compound, method, remark, electron barrier from the first layer into the second [eV]
In0.4375Al0.0625Ga0.5P/GaAs0.75Sb0.25 on Ge(001), ML-HSE06+SOC, this method failed a lab check, -0.21
AlAs/ZnS₀.₄₃₇₅Te₀.₅₆₂₅ heterostructure (substrate: InP(110)), ML-HSE06+SOC, this method failed a lab check, -0.06
Ge/AlSb heterostructure (substrate: InAs(001)), ML-HSE06+SOC, this method failed a lab check, 1.11
Zn₀.₆₈₇₅Cd₀.₃₁₂₅Se/AlAs₀.₆₈₇₅Sb₀.₃₁₂₅ heterostructure (substrate: Zn₀.₈₇₅Cd₀.₁₂₅Se(001)), ML-HSE06+SOC, this method failed a lab check, 0.45
Al₀.₄₃₇₅Ga₀.₅₆₂₅Sb/MgSe₀.₆₈₇₅Te₀.₃₁₂₅ heterostructure (substrate: GaSb(001)), ML-HSE06+SOC, this method failed a lab check, -0.03
AlSb/In0.1875Al0.25Ga0.5625As0.3125Sb0.6875 on InAs(001), ML-HSE06+SOC, this method failed a lab check, -0.53
MgS₀.₅₆₂₅Se₀.₄₃₇₅/In₀.₃₁₂₅Al₀.₆₈₇₅Sb heterostructure (substrate: InP(001)), ML-HSE06+SOC, this method failed a lab check, -0.05
CdS/Al₀.₅₆₂₅Ga₀.₄₃₇₅As₀.₄₃₇₅Sb₀.₅₆₂₅ heterostructure (substrate: InP(001)), ML-HSE06+SOC, this method failed a lab check, 1.08
In₀.₂₅Ga₀.₇₅As₀.₅Sb₀.₅/Al₀.₁₈₇₅Ga₀.₈₁₂₅Sb heterostructure (substrate: InAs(001)), ML-HSE06+SOC, this method failed a lab check, 0.64
Si₀.₆₈₇₅Ge₀.₃₁₂₅/ZnS heterostructure (substrate: Si₀.₃₇₅Ge₀.₆₂₅(001)), ML-HSE06+SOC, this method failed a lab check, 0.35
Al0.625Ga0.375Sb/In0.6875Al0.3125As0.4375Sb0.5625 on In0.1875Al0.8125Sb(001), ML-HSE06+SOC, this method failed a lab check, -0.67
In0.3125Ga0.6875P/In0.5625Ga0.4375P on GaAs(001), ML-HSE06+SOC, this method failed a lab check, -0.15
In₀.₂₅Al₀.₀₆₂₅Ga₀.₆₈₇₅N/Al₀.₈₇₅Ga₀.₁₂₅N heterostructure (substrate: GaN(0001)), ML-HSE06+SOC, this method failed a lab check, 1.68
Si₀.₇₅Ge₀.₁₈₇₅Sn₀.₀₆₂₅/Ge₀.₉₃₇₅Sn₀.₀₆₂₅ heterostructure (substrate: Ge(001)), ML-HSE06+SOC, this method failed a lab check, 0.44
GaAs₀.₉₃₇₅P₀.₀₆₂₅/In₀.₃₁₂₅Ga₀.₆₈₇₅P heterostructure (substrate: Si(001)), ML-HSE06+SOC, this method failed a lab check, 0.06
In₀.₀₆₂₅Al₀.₈₁₂₅Ga₀.₁₂₅As₀.₉₃₇₅Sb₀.₀₆₂₅/Zn₀.₁₈₇₅Mg₀.₈₁₂₅S₀.₆₂₅Te₀.₃₇₅ heterostructure (substrate: GaAs(001)), ML-HSE06+SOC, this method failed a lab check, 0.12